Machine-learning estimates, not calculations

## Fe(110)/CaZrO$_3$(001)
surrogate r²SCAN+rVV10 results
remark: this method failed a lab check: a work of adhesion's change between two substrates
work of separation: 1.66 J/m²